CdGa4As4S (space group R3m, No. 160), Ga-site Y (Y_Ga), in the growth that favours it most; ML-r2SCAN with HSE06 band edges (remark: further charges may be stable); ΔHf (EF = E_VBM + Eg/2) 1.84 eV
GdZr9Tl3GaGe7 (10-10) surface (space group P6_3/mmc, No. 194); ML-r2SCAN; work function Φ 4.10 eV
amorphous ZrO1.45N0.36/Ge interface; ML-r2SCAN with hybrid band edges (remark: a learned potential made the glass; this method failed a lab check); conduction band discontinuity ΔEc (positive if higher in Zr1O1.45N0.36) 1.60 eV
BiHgO3 (01-12) surface (space group R-3c, No. 167); ML-r2SCAN; surface energy 0.40 J m-2
Zr0.65W0.35O1.175N0.783 glass; ML-r2SCAN (remark: a learned potential made the glass); static dielectric constant 24.4
Er2Be2SiO7 (space group P-421m), O vacancy; ML-HSE06 (remark: further charges may be stable; 4f levels left out); ε(1+/0) − Ev 4.05 eV
amorphous Te66Al17Zn17 oxide; ML-r2SCAN+rVV10 (remark: a learned potential made the glass); Young's modulus (Y) 51.5 GPa
monolayer SnS2 on WSi2(110); ML-r2SCAN+rVV10; ideal work of separation (unrelaxed) 3.17 J m-2
ZrNi2Ga on ZnO(10-10); ML-r2SCAN; specific interface energy γi -1.21 J m-2
SiTeSe (100) surface (space group P2_1/c, No. 14); an ML model of the study of adsorption in HSE06+D4 (starting from r2SCAN+rVV10's structures); ΔE_ads(CO) at the HSE06-D4 level -0.12 eV
a-AlLaO$_{x}$N$_{y}$ (Al:La = 95:5, O:N = 65:35); ML-r2SCAN with HSE06's shift (remark: a learned potential made the glass; this method failed a lab check); predicted optical band gap Eg from the Tauc plot 4.75 eV
Sn(100) on La-ended La2SiO5(010) (X1 oxyorthosilicate structure); ML-r2SCAN+rVV10 (remark: this method failed a lab check); reversible work per unit area to separate the interface into two free surfaces 0.60 J m-2
Pu4GeS2 (space group Cmcm, No. 63), neutral S vacancy (V_S), S-rich; ML-r2SCAN; defect formation enthalpy ΔHf 4.80 eV
Ca3Co3Ni13Pd (space group P4mm); ML-r2SCAN; shear modulus 61 GPa
ScN(100) on top of Sr4As2O(001), coincidence cell 2; ML-r2SCAN+rVV10 with HSE06 band edges; valence band discontinuity ΔEv (positive if higher in ScN) -0.21 eV
In0.5625Ga0.4375As/In0.125Al0.75Ga0.125Sb on InAs(001); ML-HSE06 + spin-orbit coupling (remark: this method failed a lab check); conduction band discontinuity ΔEc (positive if higher in In0.125Al0.75Ga0.125Sb) 1.28 eV